Estimated by a model fitted to DFT

Q: What does ML-estimated HSE06 give for a complex of Pt occupying one Si site and interstitial Mn at nearest-neighbour separation in diamond cubic Si (Fd-3m)?
A: The binding energy of the pair in charge state +2 is 0.9 eV.

Q: What does surrogate HSE06 give for a complex of a germanium atom occupying a zirconium site and silicon on the oxygen site in monoclinic ZrO2 (remark: shallow levels aren't counted)?
A: The E(+6/+4) − E_VBM is 1.73 eV.

Task: estimate the ML-predicted HSE06 result for a Be_i interstitial beside a vacancy on the Zn site in sphalerite ZnSe.
Answer: binding energy with pair and constituents neutral 5.5 eV

Task: estimate the surrogate HSE06 result for Mg on Si's site next to Y on Si's site in zircon-type HfSiO4.
Answer: binding energy (Fermi level at mid-gap) -0.69 eV

Task: estimate the estimated HSE06 result for diffusing Al interstitials in the -1 charge state in bulk 2H-MoS2.
Answer: energy barrier for diffusion (excluding formation) 1.2 eV

Q: What does estimated HSE06 give for Ga in place of one N atom paired with interstitial H in orthorhombic Si2N2O (remark: shallow levels aren't counted)?
A: The transition level for +2/+1 relative to the VBM is 0.86 eV.

Task: estimate the ML-predicted HSE06 result for the Fe_Al-La_Al complex in w-AlN (remark: shallow levels aren't counted).
Answer: transition level above valence band (+2/+1) 0.06 eV

Q: What does ML-estimated HSE06 give for an extra, interstitial Fe atom beside Hf at a Si site in β-Si3N4?
A: The binding energy (positive if they attract) (Fermi level at the conduction band's bottom) is 0.24 eV.

Q: What does surrogate HSE06 give for interstitial vanadium adjacent to Se at the Si position in 4H-silicon carbide (P63mc, No. 186)?
A: The E_b for neutral pair from neutral constituents (positive if bound) is 1.39 eV.

Q: What does estimated HSE06 give for Bi on interstitial sites in the +1 charge state in Ge (Fd-3m) (diamond-cubic)?
A: The long-range migration barrier is 1.29 eV.

Task: estimate the ML-estimated HSE06 result for Sn occupying one Al site directly beside the Ba_Al substitutional defect in α-Al2O3.
Answer: E_B (neutral) 5.12 eV

Task: estimate the ML-r2SCAN result for the interstitial Co atom in the +2 charge state in Cu2O (cuprite).
Answer: hopping barrier for long-range diffusion 0.53 eV